Tl3Ga2NiIrCl13 (P1) by ML-r²SCAN+U+rVV10 -> CB1–CB2 separation within the CBM spin channel 1.2 eV